At the ML-r2SCAN+U+rVV10 level, KSrCrCl6 (space group P312) shows an estimated band gap of 3.0 eV.